Learned estimates of DFT results for real and hypothetical materials

Within ML-DFT (r2SCAN), ZrSi/Ga2AsP(110) is found to have an interfacial energy of 0.58 J/m^2.
Within ML-DFT (r2SCAN), Sc5Si3 on BP(110) is found to have an interfacial energy of 0.42 J/m^2.